# Machine-learning estimates for known or invented materials (not first-principles results)

ML-r2SCAN+rVV10 gives amorphous Li$_{0.66}$Zn$_{0.34}$O$_{0.67}$ (remark: a learned potential made the glass) a Young's modulus E of 77 GPa.